{"compound": "a-NdTaO₄/Ge₇Sn", "method": "ML-r2SCAN with hybrid band edges", "remark": "a learned potential made the glass; this method failed a lab check; 4f levels left out", "electron barrier [eV]": 2.79}
{"compound": "Bi₈PtSi₇O₂₈", "space_group": "P1, #1", "method": "ML-r2SCAN meta-GGA", "estimated band gap [eV]": 1.29}
{"compound": "ML BiOI on an AuAl₂(111) electrode", "method": "ML-r2SCAN+rVV10 with HSE06 band edges", "remark": "this method failed a lab check", "electron barrier [eV]": -0.55}
{"compound": "NiTi3Te6", "space_group": "P212121", "system": "neutral Te vacancy, Te-rich", "method": "ML-r2SCAN meta-GGA", "defect formation energy [eV]": 2.13}